Surrogate-model predictions

rhombohedral LiTaO3, Si substituting O and migrating via a O vacancy [0] / ML-predicted HSE06 / energy barrier for diffusion (excluding formation): 2.66 eV
Sc2O3 (space group Ia-3), +1 state of Cu(i), bixbyite / ML-r2SCAN / diffusion barrier: 0.78 eV
SiC (space group P63mc), Cr migration by the vacancy mechanism, 4H, on Si's site, paired with a vacancy of Si, charge +2 / estimated r2SCAN / diffusion barrier: 5 eV
WSe2, Mo interstitial with charge +3, bulk 2H / surrogate HSE06 / activation energy for migration: 1.62 eV